Estimates, from a fitted model

For each compound: ML-estimated direct gap [electronvolts]; ML-estimated volume per atom [Å³/atom]
BaTmCuS<sub>3</sub>: 2.5 22.7
Li<sub>6</sub>MoN<sub>4</sub>: 3.6 10.02
Ta<sub>0.5</sub>Hf<sub>0.67</sub>N<sub>0.33</sub>O<sub>1.5</sub>: 2.0 11.55
CeMnTa<sub>0.06</sub>Sb<sub>0.94</sub>O: 0.60 20.7
Fe4O3: 1.6 10.71
BaHfGaP<sub>3</sub>: 0.9 23.1
Li0.95Na0.05CaAs: 2.1 20.9
TlTb<sub>2</sub>Li<sub>3</sub>Te<sub>5</sub>: 1.6 29.2
Al<sub>0.1</sub>Ga<sub>1.9</sub>O<sub>3</sub>: 5.2 10.43
Ag<sub>6</sub>Hg<sub>2</sub>Ge<sub>3</sub>O<sub>11</sub>: 1.8 14.53
P<sub>5</sub>S<sub>8</sub>Tl: 2.6 23.4
BaCe2O5: 3.5 16.26
Ba<sub>2</sub>BNbO<sub>6</sub>: 4.1 14.46
cadmium sulfite: 5.4 13.75
CaW<sub>2</sub>O<sub>5</sub>: 1.5 12.38
YBrO: 5.8 20.2